Surrogate-model predictions

estimated r2SCAN+rVV10 run on half-Heusler ZrCoBi(110) with a cubic LaTe(100) overlayer (remark: this method failed a lab check: work of separation) finished: work of separation = 1.29 J/m²
estimated r2SCAN+rVV10 run on Fm-3m ZrC(100) on I4/mmm NbGa3(112) finished: work of separation = 2.1 J/m²
estimated r2SCAN+rVV10 run on trigonal V6C5(0001) with a tetragonal TaRu(111) overlayer finished: work of separation = 5.06 J/m²
estimated r2SCAN+rVV10 run on face-centered cubic Au(100) with a hexagonal Hf2S(10-12) overlayer finished: work of separation = 3.67 J/m²
estimated r2SCAN+rVV10 run on Fm-3m Pb(110) on C2/c BiVO4(010) (remark: this method failed a lab check: work of separation) finished: work of separation = 0.62 J/m²
estimated r2SCAN+rVV10 run on Li2SiO3(100) (lithium metasilicate structure) with a Pb(111) overlayer (remark: this method failed a lab check: a work of adhesion's change between two substrates) finished: work of separation = 0.28 J/m²
estimated r2SCAN+rVV10 run on cubic ScPt3(111) with a cubic NiMnSb(111) overlayer finished: work of separation = 3.44 J/m²
estimated r2SCAN+rVV10 run on Pm-3m VIr3(110) on Pm-3m NbRh3(110) finished: work of separation = 7.1 J/m²
estimated r2SCAN+rVV10 run on trigonal Se(10-10) with an orthorhombic GeS(100) overlayer finished: work of separation = 0.3 J/m²
estimated r2SCAN+rVV10 run on orthorhombic FeAl6(001) with a B1 NdTe(100) overlayer finished: work of separation = 1.33 J/m²
estimated r2SCAN+rVV10 run on P63/mmc PtSb(10-10) on I-42d CuGaSe2(110) (remark: this method failed a lab check: work of separation) finished: work of separation = 0.73 J/m²
estimated r2SCAN+rVV10 run on hexagonal Zr5Ge3(10-10) with a face-centered cubic Al(111) overlayer finished: work of separation = 3.19 J/m²
estimated r2SCAN+rVV10 run on A-Nd2O3(0001) with a hexagonal Mg(0001) overlayer (remark: this method failed a lab check: work of separation) finished: work of separation = 0.69 J/m²
estimated r2SCAN+rVV10 run on Mo5Si3(101) (W5Si3 structure) with a Mg(0001) overlayer (remark: this method has passed no lab check, and failed one on pairs that react) finished: work of separation = 2.35 J/m²
estimated r2SCAN+rVV10 run on hexagonal NbSe2(0001) with a cubic MgAu(111) overlayer finished: work of separation = 1.34 J/m²
estimated r2SCAN+rVV10 run on rhombohedral Ca2PI(0001) with a zircon-type YVO4(100) overlayer finished: work of separation = 0.22 J/m²
estimated r2SCAN+rVV10 run on β-BaO2H2(001) with an orthorhombic HfTe5(010) overlayer (remark: this method failed a lab check: work of separation) finished: work of separation = 0.28 J/m²
estimated r2SCAN+rVV10 run on P-62m Pt2Ge(10-10) on Pm-3m TmMg(110) finished: work of separation = 4.04 J/m²
estimated r2SCAN+rVV10 run on AlN(10−10) (wurtzite structure) with an Au(001) overlayer (remark: this method failed its lab check) finished: work of separation = 1.87 J/m²
estimated r2SCAN+rVV10 run on cubic Ir(100) with a L12-ordered CuAu3(111) overlayer finished: work of separation = 3.57 J/m²
estimated r2SCAN+rVV10 run on orthorhombic Bi2SiO5(110) with a tetragonal TiAlN2(001) [rock salt (100)] overlayer (remark: this method failed a lab check: work of separation) finished: work of separation = 1.9 J/m²
estimated r2SCAN+rVV10 run on hexagonal Hf5Ge3(10-10) with a cubic PrH2(110) overlayer finished: work of separation = 2.29 J/m²
estimated r2SCAN+rVV10 run on cubic TiPtGe(100) with a hexagonal MoC(10-10) overlayer (remark: this method failed a lab check: work of separation) finished: work of separation = 3.6 J/m²
estimated r2SCAN+rVV10 run on cubic HfRu(111) with a tetragonal Y2BiO2(001) overlayer finished: work of separation = 3.08 J/m²